Estimates, from a fitted model

# ML-estimated θ_D [K]; ML-estimated shear modulus [gigapascals]; ML-estimated bulk modulus [GPa]; ML-estimated ΔH_f [eV atom⁻¹]; ML-estimated thermal conductivity κ [W/(m K)]
MnAu5O = 157 29.6 121 -0.27 20.4
Pd2InTa = 204 43.6 166 -0.44 11.9
CaNiTe2 = 213 20.5 42.5 -0.92 1.66
Ag0.08SbAu2.92Se4 (#121) = 143 12.8 46.9 -0.06 0.63
TeSn0.44In0.56 = 167 16.0 30.3 -0.35 0.57
FeBiSeS = 194 21.7 47.3 -0.38 1.39
ScInAu = 247 44.6 104 -0.73 18.4
Er3Au2 = 157 22.0 82 -0.76 4.88